ML estimates for known or invented materials.

## Th (100) deposited on GaSb (110)
ML-r2SCAN+rVV10 results
remark: this method failed a lab check
work of separation (WoS): 1.96 J/m²

## TbSbTe3 [R3m, no. 160], tellurium-site vacancy
ML-r2SCAN+rVV10 with HSE06 band edges results
remark: further charges may be stable; 4f levels left out
transition level ε(0/-) measured from the VBM: 0.62 eV